Read every value below as a machine-learned estimate of what the stated method would give, not as a calculation or measurement. Some random noise has been added.

For a system consisting of a vacant site bordered by two P and two Te in substitutional positions in Ge, the ML-predicted HSE06 total binding energy (neutral cluster relative to all its separate neutral parts, positive if bound) is 7.41 eV.
Based on ML-predicted HSE06, the neutral binding energy (referenced to the two isolated neutral defects, positive if pairing is favoured) for an interstitial Mn atom next to one Ru atom in an interstitial position in Si (Fd-3m) is estimated at 0.9 eV.
For interstitial Ta and interstitial Al side by side in germanium (remark: all defects neutral), ML-predicted HSE06 gives the defect-pair binding energy as about 1.2 eV.
Note that the ML-predicted HSE06 defect-defect binding energy for an extra N atom between lattice sites in the first coordination shell of interstitial Ta in Si (remark: all defects neutral) is 2.1 eV.
For the pair binding strength (energy by which the neutral pair lies below its separate neutral constituents) for the nearest-neighbour pair of As at a site normally held by Si and the P-on-Si substitution in SiGe, ordered as zinc blende (the real alloy is random), the ML-predicted HSE06 value is 0.8 eV.
Applied to the Se2NV complex in Si (remark: all defects neutral), ML-predicted HSE06 gives the total vacancy-dopant binding energy as 8.16 eV.
The trap binding energy (last interstitial only, all species neutral, positive if trapped) for one Ta atom in an interstitial position held at a cluster of one S substituted next to a vacancy in Ge, according to ML-predicted HSE06, is 3.1 eV.
ML-predicted HSE06 puts the binding energy (separated minus paired, all defects neutral) for the 1NN complex of S on the Ge sublattice with substitutional Se in Ge at about 1.53 eV.
Within the ML-predicted HSE06 approximation, the pair stabilization energy (energy saved by combining two neutral defects into a neutral complex) for an extra N atom between lattice sites and a single S interstitial on neighbouring sites in germanium takes the value 2.1 eV.
The table lists the ML-predicted HSE06 pair dissociation energy (energy needed to split the neutral pair into isolated neutral defects) for a complex of the C_i defect and the Zn_Si substitutional defect at nearest-neighbour separation in SiGe, ordered as zinc blende (the real alloy is random) as 1.3 eV.
As for a cluster of two P and two B substituted next to a vacancy in Si (remark: all defects neutral), the total cluster binding energy with ML-predicted HSE06 comes out at 5.0 eV.
For reference, the ML-predicted HSE06 total neutral-cluster binding energy for the vacancy-centred TeBi3V cluster in germanium is about 6.73 eV.
Based on ML-predicted HSE06, the vacancy-dopant cluster binding energy (amount by which the neutral cluster lies below all its isolated neutral parts) for a monovacancy with two Bi and two Sn substituted in its first shell in silicon is estimated at 4.9 eV.
